# Output of a DFT surrogate for materials that may not exist (not simulated directly)

BaMg5Te6 in C2/m, Al on Mg's site, in the growth that favours it most by ML-r2SCAN+rVV10 with HSE06 band edges (remark: further charges may be stable) -> defect formation energy at mid-gap 0.39 eV
β-Al0.75Ga1.25O3/β-Al0.5In0.5GaO3 on β-Ga2O3(−201) by an ML model of a dielectric-dependent hybrid+SOC (remark: this method failed a lab check) -> valence band step from β-Al0.5In0.5GaO3 to β-Al0.75Ga1.25O3 -0.51 eV
Al5Pt2Ir7Zr3Ca2 in Amm2 by ML-r2SCAN -> estimated band-gap energy 0.00 eV
I41/amd Sn(110) on R-3m Ca2PI(10-14), fit 4 by ML-r2SCAN+rVV10 with HSE06 band edges (remark: this method failed a lab check) -> n-type SBH 1.13 eV
Ni4Mg9Ca3Ba12N14 in Pmmn by ML-PBEsol -> estimated band-gap energy 0.00 eV
PtZnTeS6 in P4_2nm by ML-r2SCAN -> electron band mass 0.60 m_0
Ba2CoVO6 (barium cobalt vanadium oxide) in I4/mmm by ML-r2SCAN+U -> hole mass 1.99 m_0
monolayer WSi2N4 on Td-WTe2 by ML-r2SCAN+rVV10 -> work per unit area to rigidly separate the interface 0.27 J m⁻²